Machine-learning estimates, not calculations

Compound	Theory	Remark	Work of separation W_sep [J m-2]
WC (11-20)/As (0001) interface	estimated r²SCAN+rVV10	-	1.82
Pt₃Sn (111)/ZrO₂ (110) (polar orthorhombic hafnia type)	estimated r²SCAN+rVV10	this method failed a lab check: a work of adhesion's change between two substrates	1.47
Pnma Co2Si(001) on P3121 GeO2(10-10)	estimated r²SCAN+rVV10	this method failed a lab check: work of separation	2.72
NdGa₂ (0001)/rhombohedral Ga₂O₃ (0001) interface	estimated r²SCAN+rVV10	this method failed a lab check: work of separation	2.5
rhombohedral Ga₂O₃ (01-12)/RbAlF₄ (001) interface	estimated r²SCAN+rVV10	-	0.29
P213 RhSi(110) on Pm-3m Ca3SnO(110)	estimated r²SCAN+rVV10	this method failed a lab check: work of separation	1.95
K₂SO₄ (100)/Mg₂GeO₄ (111) interface	estimated r²SCAN+rVV10	-	1.38
F-43m NiMnSb(110) on F-43m ZnTe(110)	estimated r²SCAN+rVV10	this method failed a lab check: work of separation	1.45
Mo₃Te₄ (01-12)/Re (0001) interface	estimated r²SCAN+rVV10	-	1.59
V (110)/zircon-type ZrSiO₄ (100)	estimated r²SCAN+rVV10	this method failed a lab check: a work of adhesion's change between two substrates	1.82
YbPd (110)/AlInP₂ (100) [zincblende (110)] interface	estimated r²SCAN+rVV10	this method failed a lab check: work of separation	1.69
PbBr₂ (101)/Cu₃AsS₄ (110) interface	estimated r²SCAN+rVV10	-	0.29
Nb₅Te₄ (100)/Zr₃GeO₈ (101) interface	estimated r²SCAN+rVV10	this method failed a lab check: work of separation	0.83
RhTe (10-10)/RbCaF₃ (100) interface	estimated r²SCAN+rVV10	this method failed a lab check: work of separation	0.2
CsCuO (100)/hexagonal GaN (10-10) interface	estimated r²SCAN+rVV10	-	0.98
CoSi₂ (111)/Al (100) interface	estimated r²SCAN+rVV10	-	2.21
cubic C (110)/BaO₂ (110) interface	estimated r²SCAN+rVV10	-	0.68
KMgF₃ (100)/SrGa₄O₇ (100) interface	estimated r²SCAN+rVV10	-	1.05
Co (0001)/TaN-terminated ε-Fe2N-type Ta₂N (11−21)	estimated r²SCAN+rVV10	this method has passed no lab check, and failed one on pairs that react	4.34
Ce(001) on Ta2B(101) (CuAl2 structure)	estimated r²SCAN+rVV10	this method has passed no lab check, and failed one on pairs that react	3.43
BaAg₅ (0001)/TiRe (111) interface	estimated r²SCAN+rVV10	-	2.7
LaPb₃ (100)/ErAuSn (110) interface	estimated r²SCAN+rVV10	this method failed a lab check: work of separation	1.72
Ru₅Si₃ (110)/HfGeTe₄ (010) interface	estimated r²SCAN+rVV10	this method failed a lab check: work of separation	1.78
Na₂Te (111)/RuAs₂ (101) interface	estimated r²SCAN+rVV10	-	0.56
ZnF₂ (100)/Si₃Ge (112) [diamond structure (110)] interface	estimated r²SCAN+rVV10	-	1.67
ScB₁₂ (111)/La₂O₂S (0001) interface	estimated r²SCAN+rVV10	this method failed a lab check: work of separation	1.76
TiB₂ (0001)/YZn (100) interface	estimated r²SCAN+rVV10	-	4.6
Co₂Si (001)/ZnF₂ (100) interface	estimated r²SCAN+rVV10	this method failed a lab check: work of separation	0.83
LaCu₂ (0001)/Cs₂TeBr₆ (111) interface	estimated r²SCAN+rVV10	this method failed a lab check: work of separation	1.92
P2/c InTaO4(11-1) on P21/c TaON(111)	estimated r²SCAN+rVV10	-	2.6
Fm-3m AcH2(110) on Pm-3m CsBr(110)	estimated r²SCAN+rVV10	this method failed a lab check: work of separation	0.68
NbAu₂ (11-20)/CrB (021) interface	estimated r²SCAN+rVV10	-	4.39